Crystal; Space group; Case; Theory; E_vac − E_VBM [eV]
NaAgCo2O4; R-3m; (10-14) surface; ML-r2SCAN meta-GGA; 4.12
Ba2Na5Sr2IO10; P21/c; (001) surface; ML-r2SCAN meta-GGA; 2.88
gamma-MoNa2O4; -; (001) slab; ML-r2SCAN meta-GGA; 7.36
SnHgTl2Te4; No. 121; (112) slab; ML-r2SCAN+rVV10; 5.06